NbPt₂ on diamond (111) | ML-r2SCAN with HSE06 band edges (remark: this method failed a lab check) | electron barrier 4.2 eV
Rb4Ni3F10 (I4/mmm) | ML-HSE06 hybrid DFT | estimated band gap 6.3 eV
Cs₅RbPtTe₂ (131) surface (#38) | ML-r2SCAN+rVV10 | surface energy 0.3 J/m²
melt-quenched amorphous Al₀.₆₇Si₀.₂₅La₀.₀₈O₀.₈₄₇N₀.₅₁₉ | an ML model of a learned potential | density 3.3 g/cm³
Cmcm Fe3Al2Si4(010) on Pm-3m RbCaF3(100) | ML-r2SCAN+rVV10 (remark: this method failed a lab check) | work of separation 1.0 J/m²
LiIn₂SnSb₃ (#99) | ML-HSE06 hybrid DFT | estimated band gap 0.0 eV
1L WSSe (S side down) contacted by HfSiS | ML-r2SCAN+rVV10 with HSE06 band edges (remark: this method failed a lab check) | electron barrier 0.8 eV
CaGeO₃ (#15), substitutional N impurity at the O site | ML-HSE06 hybrid DFT (remark: further charges may be stable) | transition level above valence band (0/-1) 2.0 eV
ordered Ba₀.₅Ca₀.₅Ag (#111) | ML-r2SCAN meta-GGA | bulk modulus 28 GPa
NH4GaSiO4 (Pna21) | ML-G0W0 with spin-orbit coupling | estimated band gap 7.6 eV
Y₂MgAl₄TiO₁₂ (201̄) surface (#6) | an ML model of the study of adsorption in HSE06+D4 (starting from r2SCAN's structures) | adsorption energy of CO by HSE06+D4 -0.9 eV
Ba4AgZn (C2/m), (001) surface | ML-RPBE | adsorption energy of H by RPBE -0.4 eV